Estimates for ideal, clean interfaces

Task: estimate the surrogate r2SCAN+rVV10 result for the Pd(111)/LaGaO₃(010) (orthorhombic perovskite structure) interface (remark: this method failed a lab check: a work of adhesion's change between two substrates).
Answer: separation work 1.95 J/m^2

Task: estimate the surrogate r2SCAN+rVV10 result for I4/m Ba2CaWO6(110) on F-43m VFeSb(100).
Answer: ideal work of separation (W_sep) 2.02 J/m^2

Task: estimate the surrogate r2SCAN+rVV10 result for P63/mmc MnBi(10-10) on Fm-3m Co(100).
Answer: ideal work of separation (W_sep) 2.6 J/m^2

Q: What does surrogate r2SCAN+rVV10 give for P4/mmm NbIr(110) on P63/mmc CuS(0001)?
A: The ideal work of separation (W_sep) is 2.85 J/m^2.

Q: What does surrogate r2SCAN+rVV10 give for Hf₂Ge(211) on top of TiB₂(101̄2)?
A: The ideal work of separation (W_sep) is 4.33 J/m^2.

Q: What does surrogate r2SCAN+rVV10 give for Tc(0001) on top of Fe₃Al₂Si₄(010)?
A: The ideal work of separation (W_sep) is 3.98 J/m^2.

Q: What does surrogate r2SCAN+rVV10 give for ZrAl₃(101) on top of Sr₂NI(101̄4) (remark: this method failed a lab check: work of separation)?
A: The ideal work of separation (W_sep) is 1.34 J/m^2.

Q: What does surrogate r2SCAN+rVV10 give for Ccce AuSn4(010) on P42/mnm IrO2(110)?
A: The ideal work of separation (W_sep) is 2.34 J/m^2.